| compound | space group | functional | birefringence at 589 nm |
|---|---|---|---|
| PtPbSe3 | P-1 | ML-r2SCAN+rVV10 shifted to the HSE06 gap | 1.07 |
| monoclinic W3Zn2O8 | Cm | ML-r2SCAN+U shifted to the HSE06 gap | 0.41 |
| monoclinic C14H12ClPS | Pc | ML-r2SCAN+rVV10 shifted to the HSE06 gap | 0.227 |
| triclinic MnPb2CsCl8 | P-1 | ML-r2SCAN+U+rVV10 shifted to the HSE06 gap | 0.186 |
| triclinic CeCuF6 | P-1 | ML-r2SCAN shifted to the HSE06 gap | 0.124 |
| monoclinic MgGeMn3O8 | C2/m | ML-r2SCAN+U shifted to the HSE06 gap | 0.29 |
| cubic NiFr4O4 | Pm-3m | ML-r2SCAN+U shifted to the HSE06 gap | 0.109 |
| triclinic Ti2Tb2O7 | P-1 | ML-r2SCAN shifted to the HSE06 gap | 0.079 |
| DyAl2PBr6 | Cm | ML-r2SCAN+rVV10 shifted to the HSE06 gap | 0.071 |
| Ca2OsO6 | P42/mnm | ML-r2SCAN shifted to the HSE06 gap | 0.081 |
| triclinic Te13H18N2O6 | P-1 | ML-r2SCAN+rVV10 shifted to the HSE06 gap | 1.06 |
| monoclinic Ni(NH3)4(OCN)2 | C2/m | ML-r2SCAN+rVV10 shifted to the HSE06 gap | 0.27 |
| monoclinic WSm2O6 | C2/c | ML-r2SCAN shifted to the HSE06 gap | 0.081 |
| monoclinic Al2ZnTe2S2 | C2 | ML-r2SCAN+rVV10 shifted to the HSE06 gap | 0.084 |
| orthorhombic BNH3F3 | Pbca | ML-r2SCAN+rVV10 shifted to the HSE06 gap | 0.0098 |
| monoclinic HfK2I6 | C2/m | ML-r2SCAN+rVV10 shifted to the HSE06 gap | 0.035 |
| PdGeS3 | C2/m | ML-r2SCAN+rVV10 shifted to the HSE06 gap | 0.42 |
| orthorhombic CuSrAsS3 | Pbam | ML-r2SCAN shifted to the HSE06 gap | 0.30 |
| Ge16H19ClO | P21 | ML-r2SCAN+rVV10 shifted to the HSE06 gap | 0.147 |
| triclinic MgSr2Cs2B2F14 | P-1 | ML-r2SCAN shifted to the HSE06 gap | 0.0059 |
| Sr3Ca3Sn4Te8 | P321 | ML-r2SCAN+rVV10 shifted to the HSE06 gap | 0.66 |
| orthorhombic WCs2S4 | Pnma | ML-r2SCAN+rVV10 shifted to the HSE06 gap | 0.027 |
| hexagonal Cu6SiMoS8 | P63mc | ML-r2SCAN shifted to the HSE06 gap | 0.048 |
| Li5InCl8 | Cmmm | ML-r2SCAN shifted to the HSE06 gap | 0.0141 |